ML-r²SCAN+rVV10 predicts that amorphous Ge85Zn15 oxide (remark: a learned potential made the glass) has a mass density of 3.95 g/cm³.
ML-r²SCAN+rVV10 predicts that amorphous 58.7B₂O₃·41.3TiO₂ (remark: a learned potential made the glass) has a mass density of 2.43 g/cm³.
ML-r²SCAN+rVV10 gives amorphous Sb16Ti24Te44Se16 (remark: a learned potential made the glass) a mass density of 5.33 g/cm³.
ML-r²SCAN+rVV10 predicts that amorphous 42.5Ga₂O₃·24.2Al₂O₃·33.3SnO₂ (remark: a learned potential made the glass) has a mass density of 5.09 g/cm³.